crystal  symmetry  system  method  remark  result
a-Zr53B36Pb11  -  -  ML-r2SCAN  a learned potential made the glass  ρ 6.91 g/cc
CaLu2O4  Cmcm  -  ML-PBE0  without LO-TO splitting  highest-frequency Γ mode without LO–TO splitting 630 cm-1
Ag3NbS2Se2  Cmm2  -  ML-HSE06  -  high-frequency dielectric constant 4.81
melt-quenched amorphous 47B2O3-17.9K2O-29.1SiO2-6Al2O3 (mol%)  -  -  ML-r2SCAN with HSE06's shift  a learned potential made the glass; this method failed a lab check  estimated optical band gap (Tauc) 7.00 eV
melt-quenched amorphous Si0.84Y0.12Sc0.04ON0.613  -  -  an ML model of a learned potential  -  ρ 3.00 g/cc
GaP/AlAs0.1875Sb0.8125 on GaSb(110)  -  -  ML-HSE06+SOC  this method failed a lab check  conduction band offset (AlAs0.1875Sb0.8125 relative to GaP) 1.19 eV
Na2MnGe2S6  Cc  Ca_Na  ML-HSE06  further charges may be stable  acceptor ionization energy (0/−1) 2.52 eV
Ba4Ag2Au  C2/m  -  ML-r2SCAN  -  shear modulus μ 8.0 GPa
solid solution of mercury in tungsten at a temperature of 850 K  -  -  ML-r2SCAN  -  Gibbs free energy of grain boundary segregation -1.73 eV
Ba2Bi4Sb  I4/mmm  (3 0 1) slab  ML-RPBE  -  CO adsorption energy using the revised PBE functional of Hammer, Hansen and Nørskov -0.25 eV
Ba4Ti3O10  I4/mmm  O_i  ML-HSE06  further charges may be stable  (+1/0) donor level above the valence band 0.76 eV
Li2BeGe  P63/mmc  -  ML-HSE06  -  estimated VBM–CBM gap 0.00 eV
amorphous Si10Ge4Se58Te28  -  -  ML-r2SCAN+D3  a learned potential made the glass  estimated Eg excluding tail states 1.37 eV
ErSb contact on 6H-SiC (0001)  -  -  ML-r2SCAN with HSE06 band edges  this method failed a lab check; 4f levels left out  n-type barrier height 1.19 eV
Fe5Br3Cl2O5  Iba2  -  ML-r2SCAN  -  hole mass 1.56 m0
CaZn2As2  P-3m1  (10-11) slab  ML-r2SCAN+rVV10  -  ionization energy 3.99 eV
ZrNb3Ni17C4  I-4  -  ML-r2SCAN  -  estimated VBM–CBM gap 0.00 eV
ordered Sr0.8Ca0.2Cl2  I4/m  -  ML-r2SCAN  -  electronic dielectric permittivity εel (r2SCAN meta-GGA) 2.87
HfB2 (11-20) with a Cu (111) overlayer  -  -  ML-r2SCAN+rVV10  this method failed a lab check  ideal work of separation 3.72 J/m2
In0.6875Ga0.3125As–In0.1875Al0.75Ga0.0625As0.5Sb0.5 heterointerface, (001) orientation, at the in-plane lattice constant of In0.8125Ga0.1875As  -  -  ML-HSE06+SOC  this method failed a lab check  conduction band offset (In0.1875Al0.75Ga0.0625As0.5Sb0.5 relative to In0.6875Ga0.3125As) 1.17 eV
Ba7Mg7Nb7Bi3O32F8  P-1  -  ML-r2SCAN  -  me* 3.1 m0
ErH2 contact on SiGe (100)  -  -  ML-r2SCAN with HSE06 band edges  this method failed a lab check; 4f levels left out  n-type barrier height 0.33 eV
K2MgSiS4  I-42m  (1 1 0) slab  ML-r2SCAN+rVV10  -  ionization energy 3.77 eV
amorphous Fe80P16W4  -  -  ML-r2SCAN  a learned potential made the glass  formation energy per atom -0.03 eV atom⁻¹